Estimates, from a fitted model

# ML-estimated band gap [electronvolts]
Rb$_2$TeS$_4$ = 2.20
SrNd$_2$NiO$_5$ = 2.39
K$_{1.8}$Cs$_{0.2}$CuCl$_2$Br$_2$ = 1.83
Zn$_6$AsO$_5$Cl = 2.99
Cu$_2$CdGe$_{0.76}$Sn$_{0.24}$Se$_4$ = 1.16
TlCa$_{0.1}$B$_{0.9}$O$_2$ = 3.37
YCu$_3$Cl$_{0.3}$Te$_{2.7}$ = 0.53
Rb$_2$TeBr$_{1.7}$Cl$_{4.3}$ = 2.29